These calculated values have been blurred a little, so none is exact

Task: estimate the approximate HSE06 result for C on O's site next to F on O's site in monoclinic HfO2 (remark: C_O–F_O(+5) may not be converged).
Answer: energy released by the reaction C_O(+4) + F_O(+1) → C_O–F_O(+5) -0.2 eV